Q: What does ML-GGA-PBEsol give for the (10-13) surface of Cr4N5 (P-6m2)?
A: The surface formation energy is 2.64 J m-2.

Q: What does ML-G0W0 with spin-orbit coupling give for GaAlSr3Ba3Sb6 (Pnma, orthorhombic)?
A: The predicted bandgap energy is 0.89 eV.

Q: What does ML-r²SCAN give for a (01-15)-oriented surface of Al2Ni3Sb2 (R-3m, rhombohedral)?
A: The work function is 4.51 eV.

Task: estimate the ML-r²SCAN result for ZrO2 with a largely disordered VZr overlayer, interfacial oxygen 2 nm⁻² (remark: a learned potential made the glass; this method failed a lab check).
Answer: gate electrode EWF 3.54 eV